Estimates for ideal, clean interfaces

ML-r²SCAN+rVV10 gives AuSn(10-11) (P6_3/mmc) deposited on SrZrO3(110) (Pm-3m) (remark: this method failed a lab check: work of separation) an interfacial work of separation of 0.88 J/m^2. ML-r²SCAN+rVV10 gives F-43m GaSb(110) on F-43m InP(100) an interfacial work of separation of 1.09 J/m^2. ML-r²SCAN+rVV10 gives HfW2(100) (Fd-3m) deposited on ScB2(11-20) (P6/mmm) an interfacial work of separation of 5.46 J/m^2. ML-r²SCAN+rVV10 gives Cmcm TaB(010) on P6/mmm LaZn5(11-21) an interfacial work of separation of 3.54 J/m^2. ML-r²SCAN+rVV10 predicts that BaBr2(100) (Pnma) deposited on CaTe(100) (Fm-3m) has an interfacial work of separation of 0.42 J/m^2. ML-r²SCAN+rVV10 predicts that MgTe(10-10) (P6_3mc) deposited on Si(100) (Fd-3m) has an interfacial work of separation of 0.94 J/m^2. ML-r²SCAN+rVV10 predicts that InNbO4(110) (P2/c) deposited on GdAlO3(001) (Pnma) has an interfacial work of separation of 2.56 J/m^2. ML-r²SCAN+rVV10 gives Sr(111)/B-ended VB2(0001) (remark: this method has passed no lab check, and failed one on pairs that react) an interfacial work of separation of 2.94 J/m^2. ML-r²SCAN+rVV10 gives Pm-3m LaSn3(110) on I-42d CuInSe2(110) (remark: this method failed a lab check: work of separation) an interfacial work of separation of 1 J/m^2. ML-r²SCAN+rVV10 gives P63/mmc Ho(10-10) on Pnma IrGe(101) an interfacial work of separation of 3.87 J/m^2. ML-r²SCAN+rVV10 predicts that V3S(110) (I-42m) deposited on CaSO4(010) (Cmcm) (remark: this method failed a lab check: work of separation) has an interfacial work of separation of 0.55 J/m^2. ML-r²SCAN+rVV10 predicts that P-3m1 Ag2F(01-11) on Pm-3n Mo3Ge(111) has an interfacial work of separation of 2.78 J/m^2. ML-r²SCAN+rVV10 gives I4/mmm TiAl3(001) on I4/mmm Sr4P2O(001) (remark: this method failed a lab check: work of separation) an interfacial work of separation of 1.02 J/m^2. ML-r²SCAN+rVV10 predicts that Ac(100) (Fm-3m) deposited on ScNi2(110) (Fd-3m) has an interfacial work of separation of 2.78 J/m^2. ML-r²SCAN+rVV10 predicts that BaF2(111) (Fm-3m) deposited on BaSe3(100) (P-42_1m) has an interfacial work of separation of 0.48 J/m^2. ML-r²SCAN+rVV10 gives R-3m PdCoO2(0001) on P63mc BeO(11-20) (remark: this method failed a lab check: work of separation) an interfacial work of separation of 1.68 J/m^2. ML-r²SCAN+rVV10 gives Cmcm Pd3Te2(110) on R-3m RbDyO2(10-14) (remark: this method failed a lab check: work of separation) an interfacial work of separation of 0.87 J/m^2. ML-r²SCAN+rVV10 predicts that Al3Sc(111) on KCl(001) (rock salt structure) (remark: this method failed a lab check: a work of adhesion's change between two substrates) has an interfacial work of separation of 0.31 J/m^2. ML-r²SCAN+rVV10 predicts that Cu6Sn5(001) (C2/c) deposited on LiCl(100) (Fm-3m) (remark: this method failed a lab check: work of separation) has an interfacial work of separation of 0.37 J/m^2. ML-r²SCAN+rVV10 gives Ti(0001) on In2O3(11−20) (corundum structure) (remark: this method failed a lab check: a work of adhesion's change between two substrates) an interfacial work of separation of 5.47 J/m^2. ML-r²SCAN+rVV10 gives MoN(10-10) (P6_3mc) deposited on NaCl(100) (Fm-3m) (remark: this method failed a lab check: work of separation) an interfacial work of separation of 0.58 J/m^2. ML-r²SCAN+rVV10 gives Zr2InN(0001) (P6_3/mmc) deposited on Ru2B3(10-12) (P6_3/mmc) an interfacial work of separation of 4.83 J/m^2. ML-r²SCAN+rVV10 gives Fm-3m GdSb(100) on Cmcm TaB(010) an interfacial work of separation of 2.94 J/m^2. ML-r²SCAN+rVV10 gives Pm-3n Nb3Ge(111) on P-62m CaAgAs(0001) (remark: this method failed a lab check: work of separation) an interfacial work of separation of 1.48 J/m^2. ML-r²SCAN+rVV10 gives Pm-3m Ti3AlC(111) on P63/mmc Ta2AlC(0001) an interfacial work of separation of 5.97 J/m^2. ML-r²SCAN+rVV10 gives Pm-3m NdCd(111) on I4/mmm ZrH2(101) an interfacial work of separation of 1.72 J/m^2. ML-r²SCAN+rVV10 gives Pm-3n V3Si(110) on I41/a ZrGeO4(001) (remark: this method failed a lab check: work of separation) an interfacial work of separation of 2.63 J/m^2. ML-r²SCAN+rVV10 predicts that La(111) on B-ended ScB2(0001) (aluminium diboride structure) (remark: this method has passed no lab check, and failed one on pairs that react) has an interfacial work of separation of 4.64 J/m^2. ML-r²SCAN+rVV10 predicts that Im-3m Ta(110) on F-43m AgI(111)A (remark: this method failed a lab check: work of separation) has an interfacial work of separation of 1.62 J/m^2. ML-r²SCAN+rVV10 gives Cu3Au(111)/NaCl(110) (remark: this method failed a lab check: a work of adhesion's change between two substrates) an interfacial work of separation of 0.57 J/m^2. ML-r²SCAN+rVV10 gives NiTe2(0001) (P-3m1) deposited on ZnO(0001)A (P6_3mc) (remark: this method failed a lab check: work of separation) an interfacial work of separation of 0.84 J/m^2. ML-r²SCAN+rVV10 gives Pm-3m LaAlO3(110) on Fm-3m Li2Se(110) an interfacial work of separation of 0.77 J/m^2.